Surrogate-model predictions

We ran surrogate r²SCAN+rVV10 on Pnma MoGe2(001) on Pm-3m Pd3Sn(110) and found that its separation work is 3.25 J m⁻².
We ran surrogate r²SCAN+rVV10 on a cubic RhSi(100)/cubic BAs(100) stack (remark: this method failed a lab check: work of separation) and found that its separation work is 1.84 J m⁻².
When a rhombohedral LiCoO₂(0001)/cubic PbSe(111) stack is calculated with surrogate r²SCAN+rVV10, the separation work is 0.84 J m⁻².
When a cubic TaC(100)/cubic BaTe(100) stack is calculated with surrogate r²SCAN+rVV10 (remark: this method failed a lab check: work of separation), the separation work is 0.71 J m⁻².
When a monoclinic CoGe(110)/tetragonal TiAl(101) stack is calculated with surrogate r²SCAN+rVV10, the separation work is 3.95 J m⁻².
We ran surrogate r²SCAN+rVV10 on a monoclinic Ni₅Ge₃(100)/cubic InSb(100) stack (remark: this method failed a lab check: work of separation) and found that its separation work is 2.24 J m⁻².
When a cubic Au(110)/cubic HoTl(110) stack is calculated with surrogate r²SCAN+rVV10, the separation work is 2.85 J m⁻².
When a tetragonal Pd₄S(100)/cubic HfC(100) stack is calculated with surrogate r²SCAN+rVV10, the separation work is 2.93 J m⁻².
When a tetragonal CoPt(001)/orthorhombic CaSnO₃(100) stack is calculated with surrogate r²SCAN+rVV10 (remark: this method failed a lab check: work of separation), the separation work is 2.66 J m⁻².
We ran surrogate r²SCAN+rVV10 on a rhombohedral NaNO₃(101̄4)/orthorhombic NdBO₃(100) stack and found that its separation work is 0.94 J m⁻².
We ran surrogate r²SCAN+rVV10 on a hexagonal Hf(0001)/cubic HfW₂(111) stack and found that its separation work is 6.35 J m⁻².
We ran surrogate r²SCAN+rVV10 on P63/mmc Ru(10-11) on Pnma NiGe(101) and found that its separation work is 4.21 J m⁻².
We ran surrogate r²SCAN+rVV10 on a tetragonal FePt(001)/cubic Na(100) stack and found that its separation work is 1.75 J m⁻².
When a tetragonal NbAs(001)/cubic Ir₂P(110) stack is calculated with surrogate r²SCAN+rVV10, the separation work is 4.57 J m⁻².
When Pm-3m Sc3InN(100) on P-421m BaS3(001) is calculated with surrogate r²SCAN+rVV10 (remark: this method failed a lab check: work of separation), the separation work is 3.66 J m⁻².
When the YAlO₃(010)–Ir(111) interface is calculated with surrogate r²SCAN+rVV10 (remark: this method failed a lab check: a work of adhesion's change between two substrates), the ideal work of separation (W_sep) is 2.21 J m⁻².
We ran surrogate r²SCAN+rVV10 on a hexagonal AlB₂(0001)/tetragonal MoO₂(100) stack and found that its separation work is 3.24 J m⁻².
When P63/mmc LiNbO2(0001) on Fm-3m CsF(100) is calculated with surrogate r²SCAN+rVV10, the separation work is 0.74 J m⁻².
We ran surrogate r²SCAN+rVV10 on a cubic SnTe(110)/tetragonal SnO₂(100) stack and found that its separation work is 0.43 J m⁻².
When a hexagonal Hf(0001)/cubic FeS₂(100) stack is calculated with surrogate r²SCAN+rVV10 (remark: this method failed a lab check: work of separation), the separation work is 3.34 J m⁻².
When a cubic MgO(100)/orthorhombic LaLuO₃(100) stack is calculated with surrogate r²SCAN+rVV10, the separation work is 0.86 J m⁻².
We ran surrogate r²SCAN+rVV10 on an orthorhombic ZrSi(001)/monoclinic GdTaO₄(010) stack (remark: this method failed a lab check: work of separation) and found that its separation work is 1.46 J m⁻².
When C2/m TaSb2(001) on I4/mcm Zr2Ni(110) is calculated with surrogate r²SCAN+rVV10, the separation work is 3.32 J m⁻².
We ran surrogate r²SCAN+rVV10 on Pn-3m SiC2N4(111) on F-43m CdTe(111)B and found that its separation work is 0.87 J m⁻².
When P63/mmc Tm(10-11) on I4/mmm Ca4Bi2O(001) is calculated with surrogate r²SCAN+rVV10 (remark: this method failed a lab check: work of separation), the separation work is 1.16 J m⁻².
We ran surrogate r²SCAN+rVV10 on a tetragonal WSi₂(001)/cubic Pd₃Sn(110) stack and found that its separation work is 4.03 J m⁻².
When P63/mmc Zr(10-10) on Fd-3m YIr2(110) is calculated with surrogate r²SCAN+rVV10, the separation work is 4.67 J m⁻².
When the Li₂CO₃(001)–Bi(0001) interface is calculated with surrogate r²SCAN+rVV10 (remark: this method failed a lab check: a work of adhesion's change between two substrates), the ideal work of separation (W_sep) is 0.25 J m⁻².
When a hexagonal Hf₅Si₃(101̄0)/orthorhombic YSi(010) stack is calculated with surrogate r²SCAN+rVV10, the separation work is 2.37 J m⁻².
When P63/mmc AuSn(0001) on Fm-3m ThN(100) is calculated with surrogate r²SCAN+rVV10, the separation work is 2.29 J m⁻².
We ran surrogate r²SCAN+rVV10 on an orthorhombic HfGeTe₄(010)/tetragonal ZnSnP₂(110) stack and found that its separation work is 0.38 J m⁻².
When a hexagonal Ti₂GaC(0001)/monoclinic V₂O₅(001) stack is calculated with surrogate r²SCAN+rVV10 (remark: this method failed a lab check: work of separation), the separation work is 5.12 J m⁻².